Machine-learning estimates, not calculations

At the ML-r2SCAN+rVV10 level, Pm-3m RuAl(100) on I4/mmm ZrAl3(101) shows an interface separation energy of 5.5 J/m².

According to ML-r2SCAN+rVV10, Pm-3m MgPd(100) on Fm-3m Th(111) has an interface separation energy of 3.5 J/m².

According to ML-r2SCAN+rVV10, Ti2O(10-10)/Ca4Bi2O(001) (remark: this method failed a lab check: work of separation) has an interface separation energy of 1.9 J/m².

At the ML-r2SCAN+rVV10 level, P63/mmc Zn(10-10) on P63/mmc Cr2AlC(0001) shows an interface separation energy of 3.7 J/m².